Estimates for ideal, clean interfaces

monoclinic SrBi2O4(100) grown on chalcopyrite CuInTe2(110)
functional: surrogate r2SCAN+rVV10
work of separation: 0.39 J m⁻²

tetragonal TiAl(001) grown on hexagonal VB2(10-12)
functional: surrogate r2SCAN+rVV10
work of separation: 5.59 J m⁻²

Fdd2 Ba3P4(010) on Pm-3m UO3(100)
functional: surrogate r2SCAN+rVV10
work of separation: 1.2 J m⁻²

CuPd(110) on N-ended Ta2N(0001) (ε-Fe2N structure)
functional: surrogate r2SCAN+rVV10
remark: this method has passed no lab check, and failed one on pairs that react
work of separation: 2.23 J m⁻²

cubic HfN(100) grown on rhombohedral InF3(11-20)
functional: surrogate r2SCAN+rVV10
remark: this method failed a lab check: work of separation
work of separation: 2.91 J m⁻²

NaCl-type KH(110) grown on cubic BaSnO3(110)
functional: surrogate r2SCAN+rVV10
work of separation: 1.1 J m⁻²

cubic ScAl3(110) grown on tetragonal Rb2HgO2(101)
functional: surrogate r2SCAN+rVV10
remark: this method failed a lab check: work of separation
work of separation: 0.71 J m⁻²

cubic TiN(100) grown on rhombohedral RbSmO2(0001)
functional: surrogate r2SCAN+rVV10
remark: this method failed a lab check: work of separation
work of separation: 0.26 J m⁻²

face-centered cubic Ag(110) grown on cubic Ca3SnO(110)
functional: surrogate r2SCAN+rVV10
remark: this method failed a lab check: work of separation
work of separation: 1.56 J m⁻²

I4/mcm Hf2Ge(112) on P63/mmc MoTe2(0001)
functional: surrogate r2SCAN+rVV10
remark: this method failed a lab check: work of separation
work of separation: 1.27 J m⁻²

D03-ordered Fe3Al(111) grown on orthorhombic CaSO4(100)
functional: surrogate r2SCAN+rVV10
remark: this method failed a lab check: work of separation
work of separation: 0.72 J m⁻²

hexagonal Mo2GaC(0001) grown on cubic SrMg(110)
functional: surrogate r2SCAN+rVV10
work of separation: 2.38 J m⁻²

P6/mmm ThIr5(0001) on R-3m Ti8C5(0001)
functional: surrogate r2SCAN+rVV10
work of separation: 6.34 J m⁻²

tetragonal CuAu(110) grown on orthorhombic SrZnO2(101)
functional: surrogate r2SCAN+rVV10
remark: this method failed a lab check: work of separation
work of separation: 1.22 J m⁻²

cubic YB12(110) grown on cubic InSb(110)
functional: surrogate r2SCAN+rVV10
remark: this method failed a lab check: work of separation
work of separation: 1.4 J m⁻²

tetragonal FePt(101) grown on tetragonal CuGaS2(101)
functional: surrogate r2SCAN+rVV10
remark: this method failed a lab check: work of separation
work of separation: 1.43 J m⁻²

ζ-Fe2N-type W2C(010) grown on β-Ta2N(10-10)
functional: surrogate r2SCAN+rVV10
work of separation: 6.89 J m⁻²

trigonal Ta2C(01-11) grown on hexagonal CaP(10-10)
functional: surrogate r2SCAN+rVV10
remark: this method failed a lab check: work of separation
work of separation: 2.16 J m⁻²

Im-3m Fe(100) on P63/mcm Mn5Ge3(10-10)
functional: surrogate r2SCAN+rVV10
work of separation: 3.35 J m⁻²

cubic RhSi(110) grown on hexagonal Zr5Al3C(10-10)
functional: surrogate r2SCAN+rVV10
work of separation: 3.48 J m⁻²

L12 PaIr3(100) grown on B2 ThTe(110)
functional: surrogate r2SCAN+rVV10
work of separation: 3.75 J m⁻²

cubic TaN(100) grown on C54 RuAl2(111)
functional: surrogate r2SCAN+rVV10
remark: this method failed a lab check: work of separation
work of separation: 2.26 J m⁻²

cubic Ni3Ge(111) grown on cubic CdSe(100)
functional: surrogate r2SCAN+rVV10
remark: this method failed a lab check: work of separation
work of separation: 1.74 J m⁻²

rhombohedral KLaO2(0001) grown on rhombohedral MoS2(0001)
functional: surrogate r2SCAN+rVV10
work of separation: 0.28 J m⁻²

tetragonal Sn(101) grown on body-centered cubic Li(110)
functional: surrogate r2SCAN+rVV10
work of separation: 1.56 J m⁻²

cubic Laves phase ZrW2(100) grown on orthorhombic ScSi(010)
functional: surrogate r2SCAN+rVV10
work of separation: 3.78 J m⁻²

rhombohedral Bi(01-12) grown on cubic Si(111)
functional: surrogate r2SCAN+rVV10
remark: this method failed a lab check: work of separation
work of separation: 1.82 J m⁻²

P213 ZrOS(100) on I4/mcm Ba3TiS5(001)
functional: surrogate r2SCAN+rVV10
work of separation: 1.29 J m⁻²

monoclinic Hf2Te(001) grown on hexagonal LiO(11-20)
functional: surrogate r2SCAN+rVV10
remark: this method failed a lab check: work of separation
work of separation: 2.13 J m⁻²

tetragonal Co2B(101) grown on cubic NaF(100)
functional: surrogate r2SCAN+rVV10
remark: this method failed a lab check: work of separation
work of separation: 0.79 J m⁻²

cubic BP(110) grown on orthorhombic Sr2Nb2O7(010)
functional: surrogate r2SCAN+rVV10
work of separation: 0.44 J m⁻²

tetragonal Cu2ZnSiTe4(110) grown on orthorhombic BaZnF4(010)
functional: surrogate r2SCAN+rVV10
work of separation: 0.37 J m⁻²